# Estimates from a network trained on simulations

ML-r2SCAN gives amorphous Sn<sub>0.44</sub>Mg<sub>0.34</sub>Si<sub>0.22</sub>O<sub>1.66</sub> (remark: a learned potential made the glass) an ε<sub>s</sub> of 10.9.
ML-r²SCAN+rVV10 gives a Sr(10-10)/PtCoO<sub>2</sub>(0001) junction (remark: this method failed a lab check) a work of separation W<sub>sep</sub> of 4.53 J/m^2.
ML-r2SCAN predicts that Co3Mn on amorphous Al2O3 (remark: a learned potential made the glass; this method failed a lab check) has an effective workfunction Φ<sub>eff</sub> of 4.39 eV.
ML-HSE06 predicts that amorphous Si51As20Te23Se6 (remark: a learned potential made the glass) has a predicted band gap E<sub>g</sub> excluding band-tail states of 1.80 eV.